Estimates from a network trained on simulations for real and hypothetical materials (not first-principles results):

According to ML-GGA-PBEsol, Co1 Cu4 Pt5 (space group No. 123) has a bulk elastic modulus of 234 GPa.

At the ML-r²SCAN+U level, Ba2 Ce1 N2 (space group No. 166) shows a bulk elastic modulus of 32.6 GPa.